# Learned estimates of DFT results

Calculations on amorphous Si<sub>0.84</sub>La<sub>0.16</sub>O<sub>1.92</sub> with ML-DFT (r2SCAN) (remark: a learned potential made the glass) yield an estimated band gap including tail states of 4.56 eV. Calculations on amorphous Al64Ta16La13Sb7 oxide with ML-hybrid DFT (HSE06) (remark: a learned potential made the glass) yield an estimated band gap including tail states of 5.09 eV. With ML-DFT (r2SCAN), we obtain for amorphous silicon aluminum yttrium oxynitride (Al/(Si+Al+Y) = 0.34, Y/(Si+Al+Y) = 0.04, N/(N+O) = 0.22) (remark: a learned potential made the glass) an estimated band gap including tail states of 3.74 eV. Calculations on amorphous Ge6Si6Sb6Se82 with ML-hybrid DFT (HSE06) (remark: a learned potential made the glass) yield an estimated band gap (tail states excluded) of 2.16 eV. With ML-hybrid DFT (HSE06), we obtain for amorphous Al<sub>0.62</sub>Mg<sub>0.38</sub>O<sub>1.31</sub> (remark: a learned potential made the glass) an estimated band gap including tail states of 4.83 eV. Calculations on amorphous Si<sub>0.12</sub>As<sub>0.18</sub>Te<sub>0.17</sub>S<sub>0.53</sub> with ML-hybrid DFT (HSE06) (remark: a learned potential made the glass) yield an estimated band gap (tail states excluded) of 2.28 eV. With ML-hybrid DFT (HSE06), we obtain for amorphous Si<sub>0.11</sub>As<sub>0.05</sub>Te<sub>0.68</sub>Se<sub>0.16</sub> (remark: a learned potential made the glass) an estimated band gap (tail states excluded) of 1.44 eV. With ML-r2SCAN+D3, we obtain for amorphous As51Te36Se13 (remark: a learned potential made the glass) an estimated band gap (tail states excluded) of 1.15 eV. Calculations on amorphous Al<sub>0.36</sub>Si<sub>0.35</sub>Y<sub>0.17</sub>La<sub>0.12</sub>O<sub>1.68</sub> with ML-DFT (r2SCAN) (remark: a learned potential made the glass) yield an estimated band gap including tail states of 4.43 eV. With ML-hybrid DFT (HSE06), we obtain for amorphous Sb17As15Si26Te42 (remark: a learned potential made the glass) an estimated band gap (tail states excluded) of 1.50 eV. With ML-DFT (r2SCAN), we obtain for amorphous Si<sub>0.7</sub>Y<sub>0.23</sub>Sr<sub>0.07</sub>O<sub>1.81</sub> (remark: a learned potential made the glass) an estimated band gap including tail states of 4.68 eV. With ML-hybrid DFT (HSE06), we obtain for amorphous Be<sub>0.18</sub>As<sub>0.2</sub>Se<sub>0.62</sub> (remark: a learned potential made the glass) an estimated band gap (tail states excluded) of 2.37 eV. With ML-hybrid DFT (HSE06), we obtain for amorphous aluminum silicon scandium oxynitride (Si/(Al+Si+Sc) = 0.39, Sc/(Al+Si+Sc) = 0.09, N/(N+O) = 0.07) (remark: a learned potential made the glass) an estimated band gap including tail states of 4.88 eV. Calculations on amorphous Si55Ta29Sc16 oxynitride with 9% N with ML-hybrid DFT (HSE06) (remark: a learned potential made the glass) yield an estimated band gap including tail states of 4.40 eV. Calculations on amorphous Ge<sub>0.39</sub>Ga<sub>0.35</sub>Y<sub>0.26</sub>O<sub>1.69</sub> with ML-DFT (r2SCAN) (remark: a learned potential made the glass) yield an estimated band gap including tail states of 3.64 eV. Calculations on amorphous Ga<sub>0.12</sub>Ge<sub>0.25</sub>Te<sub>0.29</sub>Se<sub>0.34</sub> with ML-hybrid DFT (HSE06) (remark: a learned potential made the glass) yield an estimated band gap (tail states excluded) of 1.65 eV. With ML-DFT (r2SCAN), we obtain for amorphous Te66Ta28Al6 oxynitride with 20% N (remark: a learned potential made the glass) an estimated band gap including tail states of 2.18 eV. Calculations on amorphous As<sub>0.49</sub>S<sub>0.51</sub> with ML-hybrid DFT (HSE06) (remark: a learned potential made the glass) yield an estimated band gap (tail states excluded) of 2.47 eV. Calculations on amorphous Y43Si39La18 oxide with ML-DFT (r2SCAN) (remark: a learned potential made the glass) yield an estimated band gap including tail states of 4.50 eV. Calculations on amorphous Si<sub>0.93</sub>Y<sub>0.07</sub>O<sub>1.96</sub> with ML-DFT (r2SCAN) (remark: a learned potential made the glass) yield an estimated band gap including tail states of 5.12 eV. Calculations on amorphous Ga<sub>0.1</sub>Sb<sub>0.2</sub>Te<sub>0.15</sub>Se<sub>0.55</sub> with ML-hybrid DFT (HSE06) (remark: a learned potential made the glass) yield an estimated band gap (tail states excluded) of 1.50 eV. With ML-r2SCAN+D3, we obtain for amorphous As<sub>0.05</sub>Sb<sub>0.5</sub>S<sub>0.45</sub> (remark: a learned potential made the glass) an estimated band gap (tail states excluded) of 1.39 eV. Calculations on amorphous Ga67Y27Sc6 oxide with ML-hybrid DFT (HSE06) (remark: a learned potential made the glass) yield an estimated band gap including tail states of 4.49 eV. With ML-hybrid DFT (HSE06), we obtain for amorphous silicon strontium oxynitride (Sr/(Si+Sr) = 0.25, N/(N+O) = 0.35) (remark: a learned potential made the glass) an estimated band gap including tail states of 4.27 eV. Calculations on amorphous Ge22S32Se46 with ML-hybrid DFT (HSE06) (remark: a learned potential made the glass) yield an estimated band gap (tail states excluded) of 2.68 eV. Calculations on amorphous Al65La18Ta9Si8 oxide with ML-hybrid DFT (HSE06) (remark: a learned potential made the glass) yield an estimated band gap including tail states of 5.38 eV. Calculations on amorphous Ge<sub>0.02</sub>Si<sub>0.29</sub>Te<sub>0.43</sub>Se<sub>0.26</sub> with ML-r2SCAN+D3 (remark: a learned potential made the glass) yield an estimated band gap (tail states excluded) of 1.56 eV. Calculations on amorphous Si66As26Ta8 oxide with ML-DFT (r2SCAN) (remark: a learned potential made the glass) yield an estimated band gap including tail states of 4.30 eV. Calculations on amorphous Ge40As9Se51 with ML-hybrid DFT (HSE06) (remark: a learned potential made the glass) yield an estimated band gap (tail states excluded) of 1.89 eV. With ML-hybrid DFT (HSE06), we obtain for amorphous Ta40Al38S22 oxide (remark: a learned potential made the glass) an estimated band gap including tail states of 4.85 eV. With ML-hybrid DFT (HSE06), we obtain for amorphous Al<sub>0.35</sub>Sc<sub>0.28</sub>La<sub>0.21</sub>Ti<sub>0.16</sub>O<sub>1.58</sub> (remark: a learned potential made the glass) an estimated band gap including tail states of 4.79 eV. Calculations on amorphous aluminum silicon strontium oxynitride (Si/(Al+Si+Sr) = 0.24, Sr/(Al+Si+Sr) = 0.09, N/(N+O) = 0.06) with ML-DFT (r2SCAN) (remark: a learned potential made the glass) yield an estimated band gap including tail states of 3.76 eV.